# Approximate values from a learned model for materials that may not exist (not calculations)

crystal & space group & system & functional & ionization potential (IP) [eV] \\
\hline
lithium gallium telluride (LiGaTe2) & I2_13 & (310) slab, from the bulk band edges & ML-hybrid DFT (HSE06) & 5.93 \\
bismuth zirconium oxide (Bi2Zr4O11) & C2/c & (20-1) slab, from the bulk band edges & ML-hybrid DFT (HSE06) & 6.84 \\
copper bismuth fluoride (CuBiF5) & P-1 & (010) slab, from the bulk band edges & ML-hybrid DFT (HSE06) & 8.81 \\
Ra2YTaO6 & C2/m & (001) surface, from the bulk band edges & ML-hybrid DFT (HSE06) & 4.01 \\